Estimates for ideal, clean interfaces

Q: What does ML-estimated r2SCAN+rVV10 give for Zr3AlN(001) (Cmcm) with a SrSn(001) (Cmcm) overlayer?
A: The work of separation per unit area is 1.95 J/m².

Q: What does ML-estimated r2SCAN+rVV10 give for ThRh3(111) (Pm-3m) with a Sc2C(0001) (P-3m1) overlayer?
A: The work of separation per unit area is 3.38 J/m².

Task: estimate the ML-estimated r2SCAN+rVV10 result for the TaC(110)–Al3Sc(111) interface (remark: this method has passed no lab check, and failed one on pairs that react).
Answer: interface separation energy 3.65 J/m²

Q: What does ML-estimated r2SCAN+rVV10 give for RuSb2(010) (Pnnm) with a CuTe(001) (Pmmn) overlayer (remark: this method failed a lab check: work of separation)?
A: The work of separation per unit area is 0.36 J/m².

Task: estimate the ML-estimated r2SCAN+rVV10 result for SrO2(001) (I4/mmm) with a BaSiO3(001) (P212121) overlayer.
Answer: work of separation per unit area 0.55 J/m²

Q: What does ML-estimated r2SCAN+rVV10 give for Pnma YCuS2(100) on Fm-3m CsF(100)?
A: The work of separation per unit area is 0.42 J/m².

Q: What does ML-estimated r2SCAN+rVV10 give for I-42d ZnGeAs2(110) on Fddd RuGa2(001)?
A: The work of separation per unit area is 1.69 J/m².

Task: estimate the ML-estimated r2SCAN+rVV10 result for MoTe2(0001) (P63/mmc) with a Bi3Se4(0001) (R-3m) overlayer (remark: this method failed a lab check: work of separation).
Answer: work of separation per unit area 0.24 J/m²

Task: estimate the ML-estimated r2SCAN+rVV10 result for Ca3WO6(010) (P21/c) with a Zr5Al3C(10-10) (P63/mcm) overlayer (remark: this method failed a lab check: work of separation).
Answer: work of separation per unit area 2.21 J/m²

Task: estimate the ML-estimated r2SCAN+rVV10 result for ScSi(111) (Cmcm) with a Ru(0001) (P63/mmc) overlayer.
Answer: work of separation per unit area 3.81 J/m²

Q: What does ML-estimated r2SCAN+rVV10 give for NaCl(110) (Fm-3m) with a Ca(111) (Fm-3m) overlayer (remark: this method failed a lab check: work of separation)?
A: The work of separation per unit area is 0.41 J/m².

Q: What does ML-estimated r2SCAN+rVV10 give for Ti3AlC2(0001) (P63/mmc) with a TiW(111) (Fd-3m) [bcc (111)] overlayer?
A: The work of separation per unit area is 4.26 J/m².